# Values estimated by a neural network for real and hypothetical materials (not first-principles results)

ML-r2SCAN predicts that FeSn2 (I4/mcm) has an electrical resistivity at 300 K of 36.8 μΩ-cm. ML-PBEsol+SOC predicts that Y₇Si₃Mo₃Os₉ (Pm3̄m) has an electrical resistivity at 300 K of 74 μΩ-cm. ML-r2SCAN gives ordered Ti₀.₈₇₅Zr₀.₁₂₅C (Fm3̄m) an electrical resistivity at 300 K of 14.1 μΩ-cm. ML-r2SCAN predicts that ScW₂C₃ (P6̄m2) has an electrical resistivity at 300 K of 46.1 μΩ-cm. ML-r2SCAN gives Ca₂La₂SiPd (I4/mcm) an electrical resistivity at 300 K of 133 μΩ-cm. ML-r2SCAN predicts that Ni₃P₁₂Ru (Im3̄) has an electrical resistivity at 300 K of 74 μΩ-cm. ML-r2SCAN predicts that TaNi₅ (I4/mcm) has an electrical resistivity at 300 K of 20.9 μΩ-cm. ML-r2SCAN gives LaTi₂O₄ (Cmcm) an electrical resistivity at 300 K of 77 μΩ-cm. ML-r2SCAN gives Y₄Zr₁₂C₇N₉ (R3m) an electrical resistivity at 300 K of 21.8 μΩ-cm. ML-r2SCAN gives Ag₄GeAs₃ (P2/c) an electrical resistivity at 300 K of 60 μΩ-cm. ML-r2SCAN gives NiSi₃ (Im3̄) an electrical resistivity at 300 K of 27.6 μΩ-cm. ML-PBEsol predicts that Ti₂VPbSnC₂ (Pm3̄m) has an electrical resistivity at 300 K of 34.6 μΩ-cm. ML-r2SCAN gives Ni₇Au₂ (P3̄1m) an electrical resistivity at 300 K of 4.52 μΩ-cm. ML-PBEsol gives GdPbGe₂ (Cmcm) an electrical resistivity at 300 K of 42.2 μΩ-cm. ML-r2SCAN gives Ba₂Sr₃Zn₂ (Cmmm) an electrical resistivity at 300 K of 64 μΩ-cm. ML-r2SCAN gives ThV₁₅Cr₁₈W₃Au (Cmmm) an electrical resistivity at 300 K of 34.9 μΩ-cm. ML-r2SCAN gives Y6Mg5Al (Cmmm) an electrical resistivity at 300 K of 53 μΩ-cm. ML-r2SCAN predicts that Pd4Au3In4 (Pnma) has an electrical resistivity at 300 K of 16.0 μΩ-cm. ML-r2SCAN predicts that CaCo2Zn3 (P31m) has an electrical resistivity at 300 K of 36.9 μΩ-cm. ML-r2SCAN predicts that YCu₄Zn (P1) has an electrical resistivity at 300 K of 21.8 μΩ-cm. ML-r2SCAN predicts that CaLaN (F4̄3m) has an electrical resistivity at 300 K of 42.9 μΩ-cm. ML-r2SCAN predicts that Ti3Mg2C4 (R-3m) has an electrical resistivity at 300 K of 23.1 μΩ-cm. ML-PBEsol predicts that YMoB₄ (Pbam) has an electrical resistivity at 300 K of 45.3 μΩ-cm. ML-r2SCAN predicts that La₈Co₃Ru (Cm) has an electrical resistivity at 300 K of 118 μΩ-cm. ML-r2SCAN gives NiBiTePd₂ (C2/m) an electrical resistivity at 300 K of 31.4 μΩ-cm. ML-r2SCAN predicts that Zn₃CuRh₁₂ (Pmmn) has an electrical resistivity at 300 K of 34.8 μΩ-cm. ML-PBEsol gives MgLa₄As₅ (Immm) an electrical resistivity at 300 K of 91 μΩ-cm. ML-r2SCAN predicts that ErInHg₂ (Fm3̄m) has an electrical resistivity at 300 K of 22.7 μΩ-cm. ML-r2SCAN predicts that WIr₃ (P6₃/mmc) has an electrical resistivity at 300 K of 17.3 μΩ-cm. ML-PBEsol+SOC gives Mg₄Ir₇Bi₆ (Im3̄m) an electrical resistivity at 300 K of 96 μΩ-cm. ML-PBEsol+SOC gives NiPd₂Si₃ (Pnma) an electrical resistivity at 300 K of 18.2 μΩ-cm. ML-PBEsol+SOC predicts that Ca₂Zr₄Fe₂Pt₃W (P3̄m1) has an electrical resistivity at 300 K of 66 μΩ-cm.